| crystal | space group | theory | R at λ = 450 nm [%] |
|---|---|---|---|
| AcHf2TiZn2Ga3 | Cmmm | ML-r²SCAN | 49.2 |